{"compound": "GeInSe2", "space_group": "I-42d", "system": "Ge migration by the vacancy mechanism, charge: 1, path: the easiest", "method": "ML-HSE06 on a learned potential's paths", "migration barrier [eV]": 0.84}
{"compound": "orthorhombic RbNiCoF₆", "space_group": "Imma, No. 74", "system": "fluorine interstitial migration, ion charge: -1, path: the easiest", "method": "ML-r²SCAN+U on a learned potential's paths", "migration barrier [eV]": 0.25}
{"compound": "monoclinic Y₂CoHfO₆", "space_group": "P2₁/c, No. 14", "system": "yttrium vacancy migration, ion charge: 3, path: the easiest", "method": "ML-r²SCAN+U on a learned potential's paths", "migration barrier [eV]": 3.06}
{"compound": "tetragonal ordered Hg₀.₅Zn₀.₅S", "space_group": "P4̄m2, No. 115", "system": "zinc vacancy migration, ion charge: 2, path: the easiest", "method": "ML-HSE06 on a learned potential's paths", "migration barrier [eV]": 1.26}
{"compound": "cubic YLu₃O₆", "space_group": "Ia3̄, No. 206", "system": "oxygen vacancy migration, ion charge: -2, path: the easiest", "method": "ML-r²SCAN on a learned potential's paths", "migration barrier [eV]": 1.01}
{"compound": "cubic RaSiO₃", "space_group": "Pm3̄m, No. 221", "system": "oxygen vacancy migration, ion charge: -2, path: the easiest", "method": "ML-r²SCAN on a learned potential's paths", "migration barrier [eV]": 0.99}
{"compound": "triclinic V₃W(PO₄)₆", "space_group": "P1, No. 1", "system": "vanadium vacancy migration, ion charge: 2, path: the easiest", "method": "ML-r²SCAN+U on a learned potential's paths", "migration barrier [eV]": 2.43}
{"compound": "orthorhombic Y₂S₃", "space_group": "Pnma, No. 62", "system": "yttrium vacancy migration, ion charge: 3, path: the easiest", "method": "ML-HSE06 on a learned potential's paths", "migration barrier [eV]": 1.44}